Estimates, from a fitted model

For each compound: ML-estimated formation enthalpy per atom [eV/atom]; ML-estimated thermal conductivity κ [W/(m K)]
AgO3 0.13 5.4
Y3Ge -0.62 2.12
AlTiIr2 -0.93 24.7
Hg3Bi4Te9 -0.18 0.76
Nd2W4O11 -2.61 3.91
Nd3Sn2O4F5 -3.37 1.85
CeMg8Hg2 -0.19 21.2
NaMgN -0.54 6.6
Rb3CdH5 -0.23 1.51
GdNi3Ge9 -0.33 13.8
CrSn5O8 -1.75 2.97
Cs2AgLaCl6 -2.19 0.418
EuB3.98Y0.02O7 [Pmn21] -2.94 9.5
ordered Na0.5Li0.5NbO3 -2.74 2.91
ErFTe -2.78 2.72
AlGa2 -0.05 74
Y3Pt4 -1.17 10.7
AgCPS 0.18 1.64
Sr3(PTe4)2 -0.89 0.79
AlBrO [Pmmn] -2.54 6.0
NbGeS2 [P63/mmc] -0.96 15.1
EuSi6N9 -1.33 14.0
K3Ti2N10 -0.40 2.91
K2Ho2InOF9 -3.57 1.16
RbYO2 [R-3m] -3.04 4.14
HfSi3 -0.46 26.0
MgGaBO4 -2.73 6.5
CaCl -2.10 32.3
ZnSn3Cl8 -1.16 0.61
NiCeO3 [Pnma] -2.69 5.5
NiSnN2 [Pna21] 0.02 20.6
KPbF3 -2.57 1.10